Predictions of a model fitted to DFT for materials that may not exist (not first-principles results):

At the ML-r2SCAN level, Sc₂ZrNi₉ (R3̄m, no. 166) shows a plasma frequency ωp of 2.87 eV.

At the ML-r2SCAN+rVV10 level, the Zn₃In₂S₆ bilayer (remark: this method failed a lab check) shows a work of adhesion of 0.501 J m-2.

According to ML-r2SCAN, amorphous Y49S42Sc9 oxynitride with 6% N (remark: a learned potential made the glass) has a predicted Eg (with band tails) of 3.88 eV.

According to ML-r2SCAN+rVV10, VB (001) on top of AlGaN₂ (100) [wurtzite (11-20)] (remark: this method failed a lab check) has an interfacial work of separation of 2.83 J m-2.